A fitted model's guesses for possibly hypothetical materials (not first-principles results):

## PbLa2ZrO7(010) surface (No. 13)
ML-r²SCAN results
surface energy: 1.03 J/m2

## tin dioxide (SnO2) (No. 60), N substitutional on O (N(O))
ML-r2SCAN with HSE06 band edges results
remark: further charges may be stable
transition level above valence band (+1/0): 1.25 eV

## NbSi2Pd2Pt13 (No. 139)
ML-r²SCAN results
formation energy: -0.45 eV/atom

## monolayer WSe2 in contact with Au(110)
ML-r2SCAN+rVV10 results
unrelaxed work of separation: 0.75 J/m²

## Li2SiO3(100) (lithium metasilicate structure)–Ru(0001) interface
ML-r2SCAN+rVV10 with HSE06 band edges results
electron barrier: 3.27 eV

## amorphous Se51Ta35P14 oxide
ML-r2SCAN+rVV10 results
remark: a learned potential made the glass
formation energy: -1.99 eV/atom

## Nb6NiSi (No. 200)
ML-r²SCAN results
bulk modulus: 187 GPa

## Ti4Cu9Zn3 (Pm-3m), Ti and Zn on each other's sites, charge: 0
ML-r²SCAN results
energy to exchange two nearby atoms: 0.72 eV

## a-BiTaTiOx (Bi:Ta:Ti = 47:37:16)
ML-r2SCAN+rVV10 results
remark: a learned potential made the glass
Young's modulus: 71 GPa

## Sr6As2NCl3 (No. 12)
ML-HSE06 results
estimated band gap: 2.14 eV

## Sr2YCu2CoO7 (No. 69)
ML-r2SCAN+U results
electron effective mass: 1.07 m_e

## NpPt (P4/nmm)
ML-r²SCAN results
plasma frequency: 3.78 eV

## RbHoSe2(10-14)/Bi2MgO6(100) interface
ML-r2SCAN+rVV10 results
remark: this method failed a lab check
work of separation: 1.53 J/m²

## Ga13Sn11Bi2Rh2 (No. 156)
ML-r²SCAN results
bulk modulus: 57 GPa

## SrSnO3(001) (orthorhombic perovskite structure)–CuZn(110) interface
ML-r2SCAN+rVV10 with HSE06 band edges results
electron barrier: 0.33 eV

## Li3NbS4 (P-43m), S vacancy
ML-HSE06 results
remark: further charges may be stable
transition level above valence band (+1/0): 1.87 eV

## Y2Si3O3As4 (No. 113)
ML-PBEsol results
bulk modulus: 84 GPa

## Sr2Mg4Al3Zn3 (No. 146)
ML-r²SCAN results
shear modulus: 31.5 GPa

## In0.1875Ga0.8125As/GaAs on GaSb(001)
ML-HSE06 + spin-orbit coupling results
remark: this method failed a lab check
electron barrier from the first layer into the second: 0.10 eV

## Ta7GaBi2 (No. 139)
ML-r²SCAN results
plasma frequency: 3.31 eV

## In0.625Ga0.375P0.1875Sb0.8125/Hg0.625Cd0.375S0.25Se0.75 interface on a (001) GaAs0.375Sb0.625 substrate
ML-HSE06 + spin-orbit coupling results
remark: this method failed a lab check
electron barrier from the first layer into the second: -0.96 eV

## MgAl2Se4(0001)/KLaTe2(01-12) heterostructure
ML-r2SCAN+rVV10 with HSE06 band edges results
valence offset (film less substrate): -0.14 eV

## CsHgSn (Cm), (010) surface
ML-PBEsol results
surface energy: 0.26 J/m2

## Ga2HfBr6 (No. 162)
ML-HSE06 results
estimated band gap: 2.88 eV